compound, symmetry, method, intensity reflection coefficient at 550 nm [%]
W₃PdCo₃Ga₈Sc, "C2/m, no. 12", ML-r2SCAN, 51.9
Bi₆CaS₄, "R3̄m, no. 166", ML-r2SCAN, 42.5
MgIrCuGe, F-43m, ML-r2SCAN, 38.6
Co₂HfC₂, "C2/c, no. 15", ML-r2SCAN, 51.3
Sr4Mg3Y, P4/mmm, ML-r2SCAN, 54.5
V₄BSbN₂, "P6̄m2, no. 187", ML-r2SCAN, 55.8
Ca3LaTa3NbMo2, Imma, ML-r2SCAN, 54.2
GaPd₂Y₂, "C2/c, no. 15", ML-r2SCAN, 57.0
SnPd₄Ba₂Si₃, "P4̄m2, no. 115", ML-r2SCAN, 63.1
AgPdTe2, P-3m1, ML-r2SCAN, 70.9
Ru₅MgSi₄, "P4/mmm, no. 123", ML-r2SCAN, 39.8
SrAl3Bi3, R-3, ML-r2SCAN, 45.3